Estimates for ideal, clean interfaces

* pyrite CuS$_2$(100)/hexagonal MoN(10$\bar{1}$0) stack: estimated r²SCAN+rVV10 work per unit area to separate the interface into two free surfaces 1.37 J/m2
* cubic MgAl$_2$O$_4$(111)/λ-LaBO$_3$(011) stack: estimated r²SCAN+rVV10 work per unit area to separate the interface into two free surfaces 2.8 J/m2